Task: estimate the ML-r2SCAN+rVV10 with HSE06 band edges result for a tetragonal MnGa(001)/tetragonal CdSnP2(110) stack (remark: this method failed a lab check).
Answer: hole barrier height 0.92 eV

Q: What does ML-r²SCAN give for In3Mg2Sn2 in #2?
A: The N(E_F) is 0.391 per eV per atom.

Q: What does ML-r²SCAN give for BNb4O5 in #12?
A: The elastic constant C13 is 116 GPa.

Q: What does ML-r2SCAN+rVV10 shifted to the HSE06 gap give for Sc2TeS2 in P-3m1?
A: The estimated E_onset − E_g is 0.817 eV.

Q: What does ML-r²SCAN give for Ir9SrY2 in #166?
A: The fraction of daylight transmitted by a 10-nm-thick film is 15.0 %.

Q: What does ML-r²SCAN give for MnPt7 in I4/mmm?
A: The elastic constant C44 is 94.2 GPa.

Q: What does ML-r2SCAN+rVV10 give for BiMnScTe in #2?
A: The dielectric loss factor ε″ at 633 nm wavelength is 14.6.

Q: What does ML-r2SCAN+rVV10 give for RhSbTh in #216?
A: The density of states effective mass of holes is 1.84 m_0.

Task: estimate the ML-r²SCAN result for Ga2LaPdSc4 in #166.
Answer: fraction of daylight transmitted by a 10-nm-thick film 28.5 %

Task: estimate the ML-r²SCAN result for Ga3Pr in #139.
Answer: C_abs/V of a small sphere in water (700–1350 nm) 3.33 μm²/μm³

Task: estimate the ML-r2SCAN shifted to the HSE06 gap result for K2MgO2 in #14.
Answer: direct absorption onset at α = 10 μm⁻¹ 5.12 eV

Q: What does ML-r2SCAN shifted to the HSE06 gap give for BaUTiO6 in P21/c?
A: The direct absorption onset at α = 10 μm⁻¹ is 4.59 eV.

Q: What does ML-r²SCAN give for Mg2O3Zn in #36 (at T = 300 K)?
A: The κ_lat (grain size 100 nm) is 14.8 W/(m·K).

Task: estimate the ML-r2SCAN+rVV10 shifted to the HSE06 gap result for AlBaBi2Ca3LaTe10 in #11.
Answer: optical anisotropy Δn in the long-wavelength limit 0.147

Task: estimate the ML-r²SCAN result for Fe3Pt5Si in #51.
Answer: elastic constant C13 163 GPa

Q: What does ML-r²SCAN give for Ni14PtZn in Amm2?
A: The magnetisation μ_0M is 0.670 T.

Task: estimate the ML-r²SCAN result for La3RhGe4 in Pm.
Answer: elastic constant C44 39.9 GPa

Task: estimate the ML-r²SCAN result for Co4Fe2Mo13N10 in #1.
Answer: current spin polarization -14 %

Q: What does ML-r2SCAN+rVV10 give for Cl5H4Hg6Sb2Tl in #12?
A: The longitudinal sound velocity is 2.20 km/s.

Task: estimate the ML-r²SCAN result for Ag4BaO24Ra3Se8 in #57.
Answer: elastic constant C66 17.4 GPa

Task: estimate the ML-r2SCAN+rVV10 with HSE06 band edges result for a film of tetragonal BaTiO3(110) on orthorhombic PbCl2(001).
Answer: band offset CBM(film) − CBM(substrate) -0.91 eV

Task: estimate the ML-r²SCAN result for Ge4Ni3Ru in #149.
Answer: absorptance averaged over the solar spectrum in the opaque limit 46.6 %

Q: What does ML-r²SCAN give for Cu2Ge4Hf2Hg7Nd2 in #2?
A: The elastic constant C33 is 113 GPa.

Task: estimate the ML-r²SCAN result for C2CrN3 in Cmc21 (at 300 K).
Answer: lattice heat diffusivity 7.2 mm²/s